- InCsSe2 (I-42d): ML-r²SCAN shear modulus 8.7 GPa
- Cu10LaCa (Pmmm): ML-r²SCAN shear modulus 37.7 GPa
- Mg3Lu2K3F15 (Pnma): ML-HSE high-frequency dielectric constant 2.03
- ZrCu2TeS2 (C2/m): ML-HSEsol (remark: without LO-TO splitting) maximum zone-center phonon frequency (no LO-TO splitting) 363 1/cm
- Mg2GaGe2P5 (C2/m): ML-r²SCAN m_h* 0.58 mₑ
- junction between InxAl1−xAs (x = 0.5625) and GaP1−xSbx (x = 0.5), strained to InP (001): ML-HSE06 + spin-orbit coupling (remark: this method failed a lab check) conduction-band offset (second layer minus the first layer) 0.29 eV
- GaTh2N (R-3m): ML-HSE estimated band gap E_g 0.00 eV
- Pa2K3Cs3Te8S8 (P-1), (100) surface plane: ML-r2SCAN+rVV10 ionization potential 4.27 eV